Estimates for ideal, clean interfaces

I-4 Ni3P(110) on Fd-3m TiW(111) [bcc (111)]
functional: estimated r2SCAN+rVV10
W_sep: 4.3 J/m^2

monoclinic CaTiSiO5(100) on hexagonal CaAgAs(10-10)
functional: estimated r2SCAN+rVV10
W_sep: 1 J/m^2

cubic HfMo2(100) on tetragonal AgGaS2(101)
functional: estimated r2SCAN+rVV10
remark: this method failed a lab check: work of separation
W_sep: 2.9 J/m^2

interface between Re(0001) and anti-rutile-type Ti2N(101)
functional: estimated r2SCAN+rVV10
remark: this method has passed no lab check, and failed one on pairs that react
W_sep: 3.9 J/m^2